Estimates for ideal, clean interfaces

We ran ML-predicted r2SCAN+rVV10 on niobium phosphide (101) [I4$_1$md] on top of TaRu(111) [P4/mmm] and found that its W$_{sep}$ is 3.99 J/m2.
We ran ML-predicted r2SCAN+rVV10 on Fm-3m TaN(100) on P63/m Ba4Ta2O9(10-12) (remark: this method failed a lab check: work of separation) and found that its W$_{sep}$ is 1.06 J/m2.